Estimates from a network trained on simulations for materials that may not exist.

ML-r2SCAN+U run on Mn3HfO8 in P63mc, #186 finished: c-axis hole effective mass = 8 m0